ML-DFT (r2SCAN) predicts that a neutral vacant N site in DyHf4N6 (C2/m, monoclinic) (N-rich chemical potentials) has a defect formation enthalpy ΔH_f of 4.2 eV.
ML-r²SCAN+rVV10 predicts that I-42d SiO2(100) on P21/m HfS3(001) (remark: this method failed a lab check) has a W_sep of 0.6 J/m2.
ML-DFT (r2SCAN) predicts that the (0001) surface of Ba7Ga(BO3)6 (R-3) has a surface energy σ of 0.6 J/m2.
ML-DFT (r2SCAN) predicts that Cs8Al2S7 (P-1, triclinic) has a predicted bandgap energy of 2.9 eV.